formula	functional	remark	VBO (InAs − Si0.125Ge0.875) [eV]
junction between InAs and Ge0.875Si0.125, strained to In0.3125Ga0.6875As (110)	ML-HSE06 with spin–orbit coupling	this method failed a lab check	-0.25